Estimated by a model fitted to DFT

We ran ML-HSE06 hybrid DFT on the Li-Al pair (Li_i–Al_Zr) in monoclinic ordered Hf0.5Zr0.5O2 (Pc) (an ordered alloy) (remark: shallow levels aren't counted) and found that its ε(+/0) − E_v is 0.71 eV.
When the Te-As pair (TeC–AsC) in cubic C (Fd-3m) is calculated with ML-estimated HSE06 hybrid DFT, the binding energy of the complex (positive means attraction) for As_C^{0} + Te_C^{0} + e⁻ → (As_C-Te_C)^{-} is 1.7 eV.
We ran ML-predicted HSE06 hybrid DFT on the F-Zr pair (F_i–Zr_B) in hexagonal BN and found that its binding energy of the complex (positive means attraction) for neutral pair from neutral constituents is 5.32 eV.
We ran ML-estimated HSE06 hybrid DFT on the C-Ba pair (CSi–BaSi) in beta-Si3N4 and found that its binding energy of the complex (positive means attraction) for Ba_Si^{-} + C_Si^{0} → (Ba_Si-C_Si)^{-} is 1.94 eV.
We ran estimated HSE06 hybrid DFT on the Lu-Ge pair (LuMo–GeMo) in 2H-MoS2 (P6_3/mmc) (remark: shallow levels aren't counted) and found that its ε(2−/3−) − E_v is 1.25 eV.
We ran ML-HSE06 hybrid DFT on the Zr-Ta pair (ZrGa–TaGa) in GaAs (remark: shallow levels aren't counted) and found that its ε(2+/+) − E_v is 0.59 eV.
When the F-Na pair (F_i–Na_Ga) in beta-Ga2O3 is calculated with ML-predicted HSE06 hybrid DFT (remark: shallow levels aren't counted), the ε(−/2−) − E_v is 1.86 eV.
We ran estimated HSE06 hybrid DFT on the Cr-vacancy pair (Cr_i–V_Ga) in GaSb (remark: shallow levels aren't counted) and found that its E_c − ε(0/−) is 0.68 eV.
We ran ML-estimated HSE06 hybrid DFT on As on O's site next to N on O's site in HfO2 (Pca21) and found that its binding energy of the complex (positive means attraction) for As_O^{3+} + N_O^{+} → (As_O-N_O)^{4+} is 2.82 eV.
We ran ML-predicted HSE06 hybrid DFT on the Te-B pair (TeC–BC) in 3C-SiC (F-43m) (remark: shallow levels aren't counted) and found that its ε(2+/+) − E_v is 0.09 eV.
When interstitial Fe (Fe_i) diffusion in rhombohedral Al2O3 (R-3c) (corundum, charge state 0) is calculated with ML-HSE06 hybrid DFT, the migration barrier is 2.12 eV.
When the Ni-Sn pair (Ni_i–Sn_Hf) in tetragonal HfSiO4 (I4_1/amd) is calculated with ML-HSE06 hybrid DFT, the binding energy of the complex (positive means attraction) for neutral pair from neutral constituents is 0.59 eV.
When F on O's site next to interstitial Cu in alpha-quartz SiO2 (P3221) is calculated with estimated HSE06 hybrid DFT, the binding energy of the complex (positive means attraction) for E_F at the VBM is -1.83 eV.
When the B-As pair (BBe–AsBe) in wurtzite BeO (P6_3mc) is calculated with estimated HSE06 hybrid DFT, the binding energy of the complex (positive means attraction) for As_Be^{3+} + B_Be^{+} → (As_Be-B_Be)^{4+} is -2.05 eV.
When migration of the As_Zr–V_Zr pair in monoclinic ZrO2 (P2_1/c) (monoclinic, charge state -3) is calculated with surrogate r2SCAN meta-GGA, the migration barrier is 3.54 eV.
We ran estimated r2SCAN meta-GGA on migration of the Ca_Cd–V_Cd pair in CdTe (charge state -2) and found that its migration barrier is 1.26 eV.
We ran estimated HSE06 hybrid DFT on the O-Fe pair (O_i–Fe_i) in AlAs (remark: shallow levels aren't counted) and found that its ε(+/0) − E_v is 1.05 eV.
We ran ML-estimated HSE06 hybrid DFT on the Na-Mo pair (Na_i–Mo_W) in 2H-WSe2 (P6_3/mmc) and found that its binding energy of the complex (positive means attraction) for E_F at the CBM is -0.09 eV.
When the Y-S pair (YAl–SN) in AlN is calculated with ML-HSE06 hybrid DFT, the binding energy of the complex (positive means attraction) for S_N^{0} + Y_Al^{0} → (S_N-Y_Al)^{0} is 0.17 eV.
When B migration by the interstitial mechanism in Cu2O (Pn-3m) (cuprite, charge +1) is calculated with estimated HSE06 hybrid DFT, the migration barrier is 1.05 eV.
We ran ML-HSE06 hybrid DFT on the Mg-F pair (MgSn–FO) in rutile SnO2 (remark: shallow levels aren't counted) and found that its ε(0/−) − E_v is 0.9 eV.
When the Se-As pair (SeP–AsIn) in InP is calculated with ML-predicted HSE06 hybrid DFT, the binding energy of the complex (positive means attraction) for E_F at the CBM is 0.59 eV.
We ran estimated HSE06 hybrid DFT on the complex formed by interstitial Mn and substitutional vanadium in Si and found that its binding energy of the complex (positive means attraction) for vanadium_Si^{0} + Mn_i^{0} → (vanadium_Si-Mn_i)^{0} is 1.29 eV.
We ran ML-estimated HSE06 hybrid DFT on the vacancy-Bi pair (VGe–BiGe) in Ge (remark: shallow levels aren't counted) and found that its ε(2−/3−) − E_v is 0.6 eV.